Properties predicted by machine learning for possibly hypothetical materials (not simulated directly).

the Bi2O2Se(101)/ZrGe(001) interface, lattice match 2 was studied in ML-r2SCAN+rVV10 (remark: this method failed a lab check), where its work of separation equals 1.31 J m⁻².
Within ML-r2SCAN+rVV10, the Zr9S2(001)/Ta2Te3(20-1) interface (remark: this method failed a lab check) is found to have a work of separation of 1.88 J m⁻².
P63/mmc Zr(0001) on Pm-3m ScPd3(110) was studied in ML-r2SCAN+rVV10 (remark: this method failed a lab check), where its work of separation equals 4.45 J m⁻².
the SrPd5(0001)/AgGaSe2(101) interface was studied in ML-r2SCAN+rVV10 (remark: this method failed a lab check), where its work of separation equals 1.97 J m⁻².
Within ML-r2SCAN+rVV10, the BaWO4(001)/BiOI(001) interface, lattice match 2 (remark: this method failed a lab check) is found to have a work of separation of 0.30 J m⁻².
the Ti(10-11)/CuGaO2(01-12) interface was studied in ML-r2SCAN+rVV10 (remark: this method failed a lab check), where its work of separation equals 3.68 J m⁻².
Within ML-r2SCAN+rVV10, Cmcm Nb2B3(010) on Fm-3m YP(100) (remark: this method failed a lab check) is found to have a work of separation of 2.47 J m⁻².
Within ML-r2SCAN+rVV10, Fm-3m Al(111) on P63mc InN(10-10) (remark: this method failed a lab check) is found to have a work of separation of 2.18 J m⁻².